Neural-network predictions (not first-principles results).

NiAl (110) on an α-cristobalite-type SiO2 (001) substrate was studied in ML-r2SCAN+rVV10 (remark: this method failed a lab check), where its reversible work per unit area to separate the interface into two free surfaces equals 1.72 J m-2. Within ML-r2SCAN+rVV10, CuAu (101) on a MgTiO3 (10−14) substrate (remark: this method failed a lab check) is found to have a reversible work per unit area to separate the interface into two free surfaces of 0.81 J m-2. Within ML-r2SCAN+rVV10, Fe (110) on a WO3 (010) substrate (remark: this method failed a lab check) is found to have a reversible work per unit area to separate the interface into two free surfaces of 1.50 J m-2. Within ML-r2SCAN+rVV10, Zn (0001) on a Ti-terminated Ti2AlN (0001) substrate (remark: this method failed a lab check) is found to have a reversible work per unit area to separate the interface into two free surfaces of 3.54 J m-2. Within ML-r2SCAN+rVV10, Cu (001) on a MgO (001) substrate (remark: this method failed a lab check) is found to have a reversible work per unit area to separate the interface into two free surfaces of 0.79 J m-2. Fe(110) on HfO2(110) (polar orthorhombic hafnia structure) was studied in ML-r2SCAN+rVV10 (remark: this method failed a lab check), where its reversible work per unit area to separate the interface into two free surfaces equals 2.01 J m-2. Within ML-r2SCAN+rVV10, V(110) on Mg-ended MgB2(0001) (aluminium diboride structure) (remark: this method failed a lab check) is found to have a reversible work per unit area to separate the interface into two free surfaces of 3.27 J m-2. Mo (110) on a PdCoO2 (01−12) substrate was studied in ML-r2SCAN+rVV10 (remark: this method failed a lab check), where its reversible work per unit area to separate the interface into two free surfaces equals 3.50 J m-2. In (101) on a Pt2Si (100) substrate was studied in ML-r2SCAN+rVV10 (remark: this method failed a lab check), where its reversible work per unit area to separate the interface into two free surfaces equals 2.18 J m-2. Bi(0001) on TiB(101) (FeB structure) was studied in ML-r2SCAN+rVV10 (remark: this method failed a lab check), where its reversible work per unit area to separate the interface into two free surfaces equals 1.42 J m-2. Within ML-r2SCAN+rVV10, Cu (111) on a NiSi (011) substrate (remark: this method failed a lab check) is found to have a reversible work per unit area to separate the interface into two free surfaces of 3.03 J m-2. Cr (110) on a β-gallia-type Ga2O3 (010) substrate was studied in ML-r2SCAN+rVV10 (remark: this method failed a lab check), where its reversible work per unit area to separate the interface into two free surfaces equals 3.08 J m-2.